Output of a DFT surrogate.

Ga3Cu gate electrode on HfO2 | ML-DFT (r2SCAN) (remark: a learned potential made the glass) | unrelaxed interfacial separation energy per unit area 0.8 J/m2